Q: What does ML-DD-RSH-CAM with spin-orbit coupling give for NaSbSe2 (space group R-3m)?
A: The predicted band gap is 1.03 eV.

Q: What does an ML model of the study of adsorption in HSE06+D4 (starting from r²SCAN's structures) give for the (1 1 2) surface of LaCo$_2$Ge$_2$ (space group I4/mmm)?
A: The adsorption energy of S by HSE06+D4 is -1.91 eV.

Task: estimate the ML-DFT (r2SCAN) result for Nb$_3$VS$_6$ (space group P6$_3$22) (remark: without LO-TO splitting).
Answer: highest zone-center phonon 423 cm⁻¹

Q: What does ML-r²SCAN+rVV10 with HSE06 band edges give for P-3m1 Co2AlSi2(0001) on I222 Ag2BaSnS4(001) (remark: this method failed a lab check)?
A: The electron barrier is 0.87 eV.